ML estimates for materials that may not exist (not first-principles results)

We ran ML-r2SCAN meta-GGA on Fe3TiN4 [I-42m, No. 121] and found that its predicted bandgap is 0.00 eV.

When Ba7Sr2Zn4Hf4O21 [C2/m, No. 12] is calculated with ML-r2SCAN meta-GGA, the predicted bandgap is 3.79 eV.

When Cd3Se2 [Pmmm, No. 47] is calculated with ML-DFT (PBEsol), the predicted bandgap is 0.00 eV.

We ran ML-r2SCAN meta-GGA on Ca2MgAu6 [P-3m1, No. 164] and found that its predicted bandgap is 0.00 eV.

When Ga5SnSb3Te [P1, No. 1] is calculated with ML-r2SCAN+rVV10, the predicted bandgap is 0.47 eV.

We ran ML-r2SCAN meta-GGA on La2Sc4Al3Cu3 [P63/mmc] and found that its predicted bandgap is 0.00 eV.

When Cs4SeBr2 [Cmmm] is calculated with ML-r2SCAN+rVV10, the predicted bandgap is 1.61 eV.

When ZrPd2Pt5 [Fmmm, No. 69] is calculated with ML-r2SCAN meta-GGA, the predicted bandgap is 0.00 eV.